Neural-network predictions for materials that may not exist:

We ran an ML model of a learned potential on a-(Al2O3)0.45(Y2O3)0.189(La2O3)0.162(SiO2)0.198 and found that its ρ_mass is 4.11 g cm⁻³.
When a-Ca0.47Hf0.28Si0.25O1.311N0.146 is calculated with ML-r2SCAN+rVV10 (remark: a learned potential made the glass), the energy of formation from the elements is -3.18 eV/atom.
When BaSrCaBr3Cl3 (P-1) is calculated with ML-r2SCAN, the estimated band gap is 5.39 eV.
We ran ML-r2SCAN+U on Cs2Na2CoO4 (Pm) and found that its mh* is 18.6 m_0.
When Br on S's site in K4NpPu3S8 (R-3m) is calculated with ML-HSE06 (remark: further charges may be stable), the donor level (+/0) above Ev is 1.51 eV.
When the FrAsTeO6 (2-1-12) surface (P312) is calculated with ML-RPBE, the RPBE adsorption energy of O is 3.02 eV.
We ran ML-r2SCAN with HSE06 band edges on N on Te's site in BeTe (F-43m) (in the growth that favours it most) (remark: further charges may be stable) and found that its energy of defect formation with the Fermi level at the gap centre is 1.94 eV.
We ran ML-r2SCAN on the SrPd (001) surface (Cmcm) and found that its surface energy per unit area is 0.76 J m⁻².
When Sn3Sb2Se6 (R-3m) is calculated with ML-r2SCAN+rVV10, the bulk modulus B0 is 40.9 GPa.
We ran ML-r2SCAN on P solute in hcp Co at 900 K and found that its free energy of grain boundary segregation is -0.75 eV.
We ran an ML model of a dielectric-dependent hybrid + spin-orbit coupling on β-Al1.25Ga0.75O3/β-In0.25Ga1.75O3 on β-Al0.5Ga1.5O3(010) (remark: this method failed a lab check) and found that its band offset CBM(second layer) − CBM(first layer) is -1.60 eV.
When Pa-3 ZnSe2(100) on Pmn21 Cu2MgSiS4(110) is calculated with ML-r2SCAN+rVV10 with HSE06 band edges, the band offset VBM(film) − VBM(substrate) is 0.19 eV.
When Li(110) on Mo5Si3(101) (W5Si3 structure) is calculated with ML-r2SCAN+rVV10 (remark: this method failed a lab check), the work of separation is 2.32 J m⁻².
We ran ML-r2SCAN+U on Li2Bi(PO4)F2 (P21/m) and found that its estimated band gap is 4.62 eV.
We ran ML-r2SCAN with HSE06 band edges on a vacant Ca site in ordered CaSe0.2S0.8 (C2/m) (at the allowed chemical potentials that minimize its formation energy) (remark: further charges may be stable) and found that its energy of defect formation with the Fermi level at the gap centre is 1.05 eV.
We ran ML-HSE06 on a (010) slab of Sr2BiO2(AsO4) (Cmc2_1) (from the bulk band edges) and found that its ionisation energy is 7.09 eV.